However they are worded, all statements below give machine-learned estimates of the named method's results, not calculations or measurements. Some random noise has been added.

Result for a monovacancy with two Bi and two B substituted in its first shell in Si (Fd-3m), ML-predicted HSE06 level, vacancy-dopant cluster binding energy (amount by which the neutral cluster lies below all its isolated neutral parts): 5.3 eV.
The defect binding energy (pair and separate parts all uncharged, positive means bound) obtained with ML-predicted HSE06 for the S_i defect in the first coordination shell of an interstitial Cu atom in litharge-type SnO is 0.39 eV.
When an interface holding an amount of H equivalent to 0.83 ML between RuAl(110) and HfO2(210) (polar orthorhombic hafnia structure) (remark: this method failed a lab check: a work of adhesion's change between two substrates) is treated with ML-predicted r2SCAN+rVV10, the interfacial work of separation (both surfaces relaxed, impurity retained by the one that binds it more strongly) is 0.9 J/m2.
We report the ML-predicted HSE06 neutral-pair binding energy for the Na interstitial and W on the Al sublattice in adjacent positions in the zinc-blende AlAs lattice as about 0.3 eV.
